Estimated by a model fitted to DFT

At the estimated r2SCAN+rVV10 level, a film of BaNbO$_3$(100) (Pm$\bar{3}$m) on SrAg$_5$(10$\bar{1}$0) (P6/mmm) shows a work per unit area to separate the interface into two free surfaces of 1.18 J m-2.

According to estimated r2SCAN+rVV10, a film of ZrAl$_3$(101) (I4/mmm) on ScGe(111) (Cmcm) has a work per unit area to separate the interface into two free surfaces of 2.08 J m-2.